ML estimates for real and hypothetical materials (not calculations)

[ML-HSE06+SOC] In0.5625Ga0.4375As/In0.25Al0.75As0.25Sb0.75 heterostructure, strained to InP (001) (remark: this method failed a lab check): band offset VBM(first layer) − VBM(second layer) = -0.43 eV